Calculated results with some random noise added

We ran approximate HSE06 hybrid DFT on the indium–lanthanum complex (InHf–LaHf) in monoclinic hafnium oxide (P2<sub>1</sub>/c, #14) (remark: the host may rearrange around In_Hf–La_Hf(0)) and found that its binding energy of the complex (neutral pair from neutral constituents, > 0 is attractive) is 1.31 eV. When the arsenic–fluorine complex (As<sub>Si</sub>–F<sub>i</sub>) in 4H-silicon carbide is calculated with approximate HSE06 hybrid DFT, the binding energy of the complex (As<sub>Si</sub>[+] + F<sub>i</sub>[+] -> (As<sub>Si</sub>–F<sub>i</sub>)[2+], > 0 is attractive) is -0.32 eV. We ran approximate HSE06 hybrid DFT on F on O's site next to interstitial H in HfZrO4 (Pc) (an ordered alloy) and found that its binding energy of the complex (neutral pair from neutral constituents, > 0 is attractive) is 2.34 eV. We ran approximate HSE06 hybrid DFT on the sulfur–sodium complex (S<sub>O</sub>–Na<sub>i</sub>) in quartz (silica) (P3<sub>2</sub>21, #154) (remark: S_O–Na_i(+3) may not be converged; the host may rearrange around S_O–Na_i(+3)) and found that its (0/3+) thermodynamic transition level above the valence band edge is 2.08 eV.